Properties predicted by machine learning for known or invented materials:

We ran ML-r2SCAN+rVV10 on I6Sb3Te2Tl (Pc) and found that its shear elastic modulus is 7.3 GPa.
When the Cu3Au(111)–single-layer HfSe2 interface is calculated with ML-r2SCAN+rVV10 with HSE06 band edges (remark: this method failed a lab check), the Schottky barrier to the conduction band is 0.19 eV.
When amorphous aluminum calcium barium oxide (Al0.62Ca0.21Ba0.17O1.31) is calculated with ML-r2SCAN+rVV10 (remark: a learned potential made the glass), the per-atom formation energy is -3.26 eV per atom.
We ran ML-DFT-r2SCAN on amorphous Si19.5Ti18O37.5N25 (remark: a learned potential made the glass) and found that its ΔE_form is -2.13 eV per atom.
When the MgS(100) [Fm-3m]/BaS(100) [Fm-3m] interface is calculated with ML-r2SCAN+rVV10 with HSE06 band edges, the valence band offset ΔE_v (positive if lower in BaS) is 0.00 eV.
We ran ML-DFT-r2SCAN on Pd31Si12 (P321) and found that its bulk modulus K is 178 GPa.
We ran ML-r2SCAN+rVV10 on monolayer BiOBr on HfN(100) and found that its work of adhesion W_adh for rigid separation is 0.97 J m-2.
When CuInO2 (I4/mmm) is calculated with ML-r2SCAN+U, the heat of formation is -1.29 eV per atom.
We ran ML-DFT-r2SCAN on the (20-1) surface of Sr2Ca7TlPt2O11 (C2/m) and found that its surface energy σ is 0.75 J m-2.
When amorphous In73Al17Si10 oxide is calculated with ML-r2SCAN+rVV10 (remark: a learned potential made the glass), the per-atom formation energy is -2.15 eV per atom.
When Al3C4Ga2SiZr2 (P6_3/mmc) is calculated with ML-DFT-r2SCAN, the bulk modulus K is 155 GPa.
We ran ML-r2SCAN+U on a neutral barium vacancy (V_{Ba}) in BaO8Ti4 (P-1) (Ba-rich limit) and found that its ΔE_f is 4.91 eV.
When Rb2GdScO4 (Pbcn) is calculated with ML-DFT-r2SCAN, the electronic part of the relative permittivity at the r²SCAN level is 3.69.
When the a-HfSiO4–Tl3Bi interface is calculated with ML-DFT-r2SCAN (remark: a learned potential made the glass; this method failed a lab check), the effective work function is 4.06 eV.
We ran ML-r2SCAN+rVV10 with HSE06 band edges on the ZnS(10-10) [P6_3mc] [4H polytype]/SrMg2N2(0001) [P-3m1] interface and found that its valence band offset ΔE_v (positive if lower in SrMg2N2) is -1.03 eV.
When Nb and Mo on each other's sites in MoNbO6Sn2 (Fm-3m) (charge: 0) is calculated with ML-r2SCAN+U, the formation energy of a pair of neighbouring anti-site defects is 0.91 eV.
When La2Pt6CuB (R-3m) is calculated with ML-DFT-r2SCAN, the estimated VBM–CBM gap is 0.00 eV.
When a neutral In vacancy in ThIn3 (Pm-3m) (In-rich) is calculated with ML-DFT-r2SCAN, the ΔE_f is 1.13 eV.
When amorphous Ge54Mg46 oxynitride with 39% N is calculated with ML-DFT-r2SCAN (remark: a learned potential made the glass), the ΔE_form is -1.79 eV per atom.
When Gd2SnO5 (Cmcm) (at 300 K) is calculated with ML-DFT-r2SCAN, the lattice thermal conductivity without isotope scattering is 8.5 W/m·K.
When Ta4C2SbP (P-6m2) is calculated with ML-DFT-r2SCAN, the bulk modulus K is 221 GPa.
When Br on O's site in Ba3(PO4)2 (R-3m) is calculated with ML-r2SCAN with HSE06 band edges (remark: further charges may be stable), the (−/0) defect level above the top of the valence band is 4.60 eV.
We ran ML-DFT-HSE06 on an oxygen vacancy (V_{O}) in MoO4Sc (P2/c) (remark: further charges may be stable) and found that its (0/+) defect level above the top of the valence band is 1.45 eV.
We ran ML-r2SCAN+rVV10 on C8H6AgBO2 (P2_1/c) and found that its CBM effective mass is 3.3 m0.
We ran ML-r2SCAN+rVV10 on Si3N4(10-10) [P31c] covered by CuGaSe2(110) [I-42d] (remark: this method failed a lab check) and found that its separation work is 1.37 J m-2.
We ran ML-DFT-r2SCAN on AuCa2Cl6Rb (Pa-3) and found that its shear elastic modulus is 8.6 GPa.
We ran ML-DFT-r2SCAN on KInS2 (R-3m) and found that its heat of formation is -1.14 eV per atom.
When AgCrHfSe4 (Imma) is calculated with ML-DFT-r2SCAN, the bulk modulus K is 68 GPa.
When Hf2PbSTe3 (P2_1/m) is calculated with ML-DFT (LDA), the shear elastic modulus is 24.4 GPa.
We ran an ML model of a dielectric-dependent hybrid with spin–orbit coupling on AgNbO3/Sr0.5Pb0.5SnO3, (001) orientation, at the in-plane lattice constant of LaScO3 (remark: this method failed a lab check) and found that its valence band offset ΔE_v (positive if lower in Sr0.5Pb0.5SnO3) is 0.28 eV.
We ran ML-DD-RSH-CAM on interstitial H in AlVO4 (P-1) (remark: further charges may be stable) and found that its (0/+) defect level above the top of the valence band is 2.99 eV.
We ran ML-r2SCAN+rVV10 on bilayer Pb3As2Se6 (remark: this method failed a lab check) and found that its interfacial work of separation is 0.333 J m-2.